Estimated by a model fitted to DFT

{"formula": "monoclinic HfO2", "case": "Na on Hf's site next to Nb on Hf's site", "xc": "ML-estimated HSE06", "energy released by the reaction Na_Hf(-1) + Nb_Hf(+1) → Na_Hf–Nb_Hf(0) [eV]": 0.44}
{"formula": "4H-SiC", "case": "Be on Si's site next to S on Si's site", "xc": "estimated HSE06", "binding energy (positive if they attract) (Be_Si(-1) + S_Si(+2) → Be_Si–S_Si(+1)) [eV]": 1.23}